Values estimated by a neural network for materials that may not exist (not first-principles results).

an ML model of a learned potential predicts that Y₀.₅₅Si₀.₄₅O₁.₀₇N₀.₄₄ glass has a mass density (ρ) of 4.2 g/cm3.

ML-r2SCAN+rVV10 gives KRb₄Na₃At₈ in Pm an electron band mass of 0.3 m_e.

ML-r2SCAN meta-GGA predicts that the (012) surface of Cu2ZrO5 in P21/c has a VBM depth below vacuum of 6.4 eV.

ML-r2SCAN meta-GGA predicts that Na₂Zn(SO₄)₂·2H₂O in P2₁/c has a bulk elastic modulus of 49 GPa.

ML-r2SCAN+rVV10 with HSE06 band edges predicts that I4/mcm Hf2Si(001) on R-3c InF3(01-12), fit 2 (remark: this method failed a lab check) has an electron injection barrier of 0.0 eV.

ML-r2SCAN meta-GGA predicts that CaMg₂Ga₆O₁₂ in P2₁ has a G of 51 GPa.

ML-HSE06 hybrid DFT predicts that dysprosium replacing germanium in Sr₁₅Ca₅SnGe₃Te₁₂ in P1̄ (remark: further charges may be stable; 4f levels left out) has a (1-/0) CTL above the VBM of 1.2 eV.

ML-r2SCAN+rVV10 gives the (112̄0) MgBe₂Cd₂Te₅ surface in R3m a VBM depth below vacuum of 5.5 eV.

ML-r2SCAN meta-GGA gives the (010) La₂Ru₂Zn surface in Immm a vacuum work function of 3.1 eV.

ML-r2SCAN on a learned potential's paths gives oxygen vacancy hopping in magnesium oxide in P6₃mc (ion charge: -2, path: the easiest) an activation barrier for hopping of 1.7 eV.

an ML model of the study of a defect (r2SCAN, against HSE06's band edges) gives hydrogen at an interstitial site in CsLiCl₂ in P4/nmm (remark: further charges may be stable) a formation energy of the defect with the Fermi level at mid-gap, under growth conditions that favour it of 2.3 eV.

ML-r2SCAN meta-GGA gives MgZr(BO₃)₂ in R3̄ an ε_elec from r2SCAN of 3.4.

ML-r2SCAN+rVV10 predicts that a GaAs(111)B (F4̄3m)/ScNiSb(110) (F4̄3m) stack, coincidence cell 2 (remark: this method failed a lab check) has a work of separation (WoS) of 1.6 J m⁻².

ML-r2SCAN+rVV10 predicts that HfO₂-TiO₂-La₂O₃ glass (molar ratio 67.7:26.5:5.8) (remark: a learned potential made the glass) has a formation energy E_f of -3.7 eV per atom.

ML-HSE06+SOC predicts that the junction between Ga₀.₅₆₂₅In₀.₄₃₇₅As and In₀.₀₆₂₅Al₀.₅Ga₀.₄₃₇₅As (substrate: AlAs₀.₃₁₂₅Sb₀.₆₈₇₅(001)) (remark: this method failed a lab check) has a CBM of In₀.₀₆₂₅Al₀.₅Ga₀.₄₃₇₅As relative to In₀.₄₃₇₅Ga₀.₅₆₂₅As of 0.6 eV.

ML-r2SCAN+rVV10 gives the (0001) surface of SrCa2P2 in P-3m1 (from the bulk band edges) a VBM depth below vacuum of 3.0 eV.